Machine-learning estimates, not calculations

{"compound": "In0.5Ga0.5As, with In and Ga in alternate (001) planes (the real alloy is mostly random)", "system": "single Ni atom replacing Ga and C occupying one As site side by side", "method": "estimated HSE06", "remark": "shallow levels aren't counted", "transition level below conduction band (-1/-2) [eV]": 0.46}